{"formula": "Fm-3m VH2(111) on Cmcm InPO4(112), fit 2", "xc": "ML-r2SCAN+rVV10 with HSE06 band edges", "remark": "this method failed a lab check", "barrier height Φ_Bn [eV]": 1.2}
{"formula": "rock-salt TbAs(100) on rock-salt LuN(100)", "xc": "ML-r2SCAN+rVV10 with HSE06 band edges", "remark": "this method failed a lab check; 4f levels left out", "barrier height Φ_Bn [eV]": 0.3}
{"formula": "cubic CoSi2(110) on rhombohedral AlF3(01-12)", "xc": "ML-r2SCAN+rVV10 with HSE06 band edges", "remark": "this method failed a lab check", "barrier height Φ_Bn [eV]": 2.8}
{"formula": "cubic NiAl(110) on PbAs(10-10) [P-62m]", "xc": "ML-r2SCAN+rVV10 with HSE06 band edges", "remark": "this method failed a lab check", "barrier height Φ_Bn [eV]": 0.2}